Estimates, from a fitted model

# ML-estimated mean atomic volume [Å³]; ML-estimated Debye temperature [kelvin]; ML-estimated formation enthalpy [eV/atom]
CuAs2H4O4: 11.39 295 -0.8
Cd12Ge17(Co4O29)2: 11.83 410 -1.7
Ca4Zr3FeO12: 12.46 577 -3.4
lithium hydroselenide: 17.91 219 -0.73
Cs3Ho6Mo3O24Sb5: 16.25 294 -2.6
SrZn0.8Ni0.2PF (space group P4/nmm): 18.04 339 -2.1
In4BPH12N2: 12.86 214 -0.13
Sm7Al8Ge10: 20.5 331 -0.65
Rb18Mn5Se14: 37.0 147 -1.2
K2Ni2W3O12: 14.57 309 -2.1
Zr2BiCo2: 17.83 302 -0.46
BaCr2CuO8: 14.17 304 -2.0
CeTl2As2S7: 25.8 185 -0.66
MgCu3BrO6F: 13.94 326 -1.0
Al2BaCoS5 (space group I4/mcm): 22.3 297 -1.5
CsGd2CuSe4: 27.6 204 -1.7
Ba6Dy8Nb2Co4O27: 13.89 383 -3.2
HfSn3: 23.2 221 -0.32
ScNi2Si (space group Fm-3m): 13.16 446 -0.74
CeNd2SeO4: 17.51 332 -3.5
CaBiB5O10: 10.86 485 -2.5
LiTaO2: 9.56 496 -2.6
GdIr3: 17.29 201 -0.56
NdGa3H12: 13.68 253 -0.08
LaSc(SbO4)2: 13.20 435 -2.6
AgAl(WO4)2: 11.84 364 -2.2
Fe2Te3BrO9: 15.35 283 -1.3
BaCSOCl: 21.9 210 -1.9
DyIrPO: 15.62 295 -2.1
LaAl2Ge1.8Si0.2: 22.2 313 -0.56
K8PbO6: 19.66 288 -1.4
YbPH5CS7: 17.79 232 -0.57